Task: estimate the ML-r2SCAN+rVV10 result for AgTbSe2 (P-42_1m) (remark: without LO-TO splitting).
Answer: highest-frequency Γ mode without LO–TO splitting 191 cm⁻¹

Task: estimate the ML-r2SCAN result for AlTm3O6 (Cmc2_1) (remark: without LO-TO splitting).
Answer: highest-frequency Γ mode without LO–TO splitting 770 cm⁻¹

Q: What does ML-r2SCAN give for CoLiSi (P4/nmm) (remark: without LO-TO splitting)?
A: The highest-frequency Γ mode without LO–TO splitting is 455 cm⁻¹.

Q: What does ML-r2SCAN give for Ni2Sr4Ra3Ba3O12 (P-1) (remark: without LO-TO splitting)?
A: The highest-frequency Γ mode without LO–TO splitting is 581 cm⁻¹.

Q: What does ML-r2SCAN give for AlZn2CuTe4 (I-4) (remark: without LO-TO splitting)?
A: The highest-frequency Γ mode without LO–TO splitting is 303 cm⁻¹.

Q: What does ML-r2SCAN give for CrBeNd3S7 (P6_3) (remark: without LO-TO splitting)?
A: The highest-frequency Γ mode without LO–TO splitting is 533 cm⁻¹.

Q: What does ML-r2SCAN give for ScMn6As4 (P-6m2) (remark: without LO-TO splitting)?
A: The highest-frequency Γ mode without LO–TO splitting is 279 cm⁻¹.

Q: What does ML-r2SCAN give for FeCoIr2 (I-4m2) (remark: without LO-TO splitting)?
A: The highest-frequency Γ mode without LO–TO splitting is 243 cm⁻¹.

Task: estimate the ML-HSE06 result for praseodymium vanadate (PrVO4) (P3_1) (remark: without LO-TO splitting).
Answer: highest-frequency Γ mode without LO–TO splitting 934 cm⁻¹

Q: What does ML-r2SCAN give for VCu4Si3Rh3O15 (R3c) (remark: without LO-TO splitting)?
A: The highest-frequency Γ mode without LO–TO splitting is 954 cm⁻¹.

Q: What does ML-HSE06+D3 give for platinum(IV) oxide (PtO2) (R-3m) (remark: without LO-TO splitting)?
A: The highest-frequency Γ mode without LO–TO splitting is 607 cm⁻¹.

Task: estimate the ML-r2SCAN result for Rb6Tc2GeO12 (Cmmm) (remark: without LO-TO splitting).
Answer: highest-frequency Γ mode without LO–TO splitting 878 cm⁻¹

Task: estimate the ML-r2SCAN+rVV10 result for Ag3AsWS2O5 (C2) (remark: without LO-TO splitting).
Answer: highest-frequency Γ mode without LO–TO splitting 932 cm⁻¹

Q: What does ML-r2SCAN+U give for MoWSr2O6 (P2_1/c) (remark: without LO-TO splitting)?
A: The highest-frequency Γ mode without LO–TO splitting is 788 cm⁻¹.

Task: estimate the ML-r2SCAN result for BeLuLa3Ge3S3O7 (P-1) (remark: without LO-TO splitting).
Answer: highest-frequency Γ mode without LO–TO splitting 838 cm⁻¹

Task: estimate the ML-r2SCAN+rVV10 result for Cu3CdS4 (Pmn21) (remark: without LO-TO splitting).
Answer: highest-frequency Γ mode without LO–TO splitting 349 cm⁻¹